Estimates, from a fitted model

For each compound: ML-estimated bandgap [eV]; ML-estimated modulus of elasticity [gigapascals]; ML-estimated highest phonon frequency [cm⁻¹]; ML-estimated volume per atom [Å³]; ML-estimated room-temperature thermal conductivity [W/m·K]
Ba0.9Sr0.1Fe2O4, 2.7 88 789 15.19 3.56
BNiOSe, 1.4 68 1314 14.61 8.1
HoO4Sb, 4.3 180 769 12.58 5.3
BaBIn3O7, 3.1 108 1200 13.40 2.67
LaZnPSe0.01O0.99, 1.7 115 448 18.21 3.13
AuEuFS, 1.7 70 310 18.86 1.45
BrHgSe, 2.2 25.5 258 29.0 0.488
YbLi4In3Te6Se2, 1.2 29.4 337 29.4 1.16
Eu0.02Y1.98SO2, 4.7 171 475 16.35 8.0
AlCoTe2, 0.75 54 343 23.8 3.74
Au2Br9Cs3, 1.7 14.3 249 35.8 0.424
LiSc0.2Y0.8Ge2O6, 5.4 129 903 12.32 3.50
As2Se5Sr2, 1.5 45.6 257 27.2 0.80
BaCoFSe, 1.3 73 297 20.3 1.95
B1.94Cr0.06MoPb6O12, 2.6 51 1293 15.72 0.91
Ba0.6Sr0.4Si2, 1.2 78 446 25.1 14.1
Ge5Mn2Na4O16Zn2, 3.4 67 853 13.63 2.32
Zn0.99Y0.01O, 3.3 116 558 12.11 27.9
LaBe6N5, 3.1 301 1054 9.01 7.2
VCr0.01P0.99PbO6, 2.7 83 1219 13.07 1.79
Zn3N1.97C0.03, 1.3 160 646 11.68 6.5
KNa11O16P4, 6.1 69 1105 12.65 1.74
BiTe0.98O0.02I, 0.41 27.1 179 37.1 0.66
KLuSe2, 3.3 65 189 27.7 2.95